amorphous Hf0.58Ba0.42Ox by ML-r2SCAN+rVV10 (remark: a learned potential made the glass) -> tensile modulus 74 GPa
amorphous Ag–As–Sb–S (10 at.% Ag, 15 at.% As, 20 at.% Sb and 55 at.% S) by ML-r2SCAN+rVV10 (remark: a learned potential made the glass) -> tensile modulus 22.8 GPa
amorphous Nb52In42Ge6 oxide by ML-r2SCAN+rVV10 (remark: a learned potential made the glass) -> tensile modulus 86 GPa
amorphous Ge–As–Se (20 at.% Ge, 13 at.% As and 67 at.% Se) by ML-r2SCAN+rVV10 (remark: a learned potential made the glass) -> tensile modulus 13.8 GPa
amorphous Sb–P–Se (19 at.% Sb, 10 at.% P and 71 at.% Se) by ML-r2SCAN+rVV10 (remark: a learned potential made the glass) -> tensile modulus 17.1 GPa
amorphous HfPbSrOx (Hf:Pb:Sr = 76:20:4) by ML-r2SCAN+rVV10 (remark: a learned potential made the glass) -> tensile modulus 104 GPa
amorphous zirconium hafnium titanium oxide (Hf/(Zr+Hf+Ti) = 0.22, Ti/(Zr+Hf+Ti) = 0.12) by ML-r2SCAN+rVV10 (remark: a learned potential made the glass) -> tensile modulus 141 GPa
amorphous Si44Ca28B28 oxide by ML-r2SCAN+rVV10 (remark: a learned potential made the glass) -> tensile modulus 59 GPa
amorphous Zn61Ge31W8 oxide by ML-r2SCAN+rVV10 (remark: a learned potential made the glass) -> tensile modulus 77 GPa
amorphous Ge–P–Te (22 at.% Ge, 50 at.% P and 28 at.% Te) by ML-r2SCAN+rVV10 (remark: a learned potential made the glass) -> tensile modulus 31.4 GPa
amorphous Si-Ca-B-O-N (cation ratio Si:Ca:B = 86:8:6, N/(N+O) = 0.51) by ML-r2SCAN+rVV10 (remark: a learned potential made the glass) -> tensile modulus 143 GPa
amorphous Cu92Hf8 oxide by ML-r2SCAN+rVV10 (remark: a learned potential made the glass) -> tensile modulus 80 GPa